Output of a DFT surrogate for possibly hypothetical materials (not calculations):

Q: What does ML-DFT-r2SCAN give for a film of BePd on AlN(000-1)?
A: The interfacial energy per unit area (γ_int) is 1.61 J m⁻².

Task: estimate the ML-DFT-r2SCAN result for a film of HfGa3 on SiGe(100).
Answer: interfacial energy per unit area (γ_int) 1.00 J m⁻²

Task: estimate the ML-DFT-r2SCAN result for a film of Hf2Ni on O-terminated diamond(100).
Answer: interfacial energy per unit area (γ_int) -5.82 J m⁻²

Task: estimate the ML-DFT-r2SCAN result for a film of Ir2P on 6H-SiC(0001).
Answer: interfacial energy per unit area (γ_int) 0.99 J m⁻²

Q: What does ML-DFT-r2SCAN give for Mo on CdZnTe2(001)?
A: The interfacial energy per unit area (γ_int) is 1.53 J m⁻².

Task: estimate the ML-DFT-r2SCAN result for a film of Ir2Si on InGaAs2(110).
Answer: interfacial energy per unit area (γ_int) 0.96 J m⁻²

Q: What does ML-DFT-r2SCAN give for a film of ZrRu on InAs(100)?
A: The interfacial energy per unit area (γ_int) is 0.43 J m⁻².

Q: What does ML-DFT-r2SCAN give for a film of TiIr on In2AsP(110)?
A: The interfacial energy per unit area (γ_int) is 0.57 J m⁻².

Q: What does ML-DFT-r2SCAN give for PdZn on Ga2AsP(110)?
A: The interfacial energy per unit area (γ_int) is 0.99 J m⁻².

Task: estimate the ML-DFT-r2SCAN result for a film of TaC on ZnS(001).
Answer: interfacial energy per unit area (γ_int) 0.64 J m⁻²

Q: What does ML-DFT-r2SCAN give for La on c-BN(001)?
A: The interfacial energy per unit area (γ_int) is 1.87 J m⁻².

Q: What does ML-DFT-r2SCAN give for a film of AuGa on Si(110)?
A: The interfacial energy per unit area (γ_int) is 0.73 J m⁻².